Estimates from a network trained on simulations for real and hypothetical materials (not calculations).

1L MoSi2N4/cobalt(10-10) by ML-r2SCAN+rVV10 → work of adhesion W_adh for rigid separation 0.55 J m⁻²
ordered InAs0.25P0.75 [#215], S at the P position by ML-HSE06 (remark: further charges may be stable) → acceptor ionization energy (0/-1) 1.49 eV
W2Rb3Cl9 [#194], (10-11)-oriented surface, from the bulk band edges by ML-r2SCAN+U+rVV10 → VBM depth below vacuum 5.67 eV
Nd4Na5Si4S16F [#82] by ML-HSE06 → electronic contribution to the dielectric constant 4.63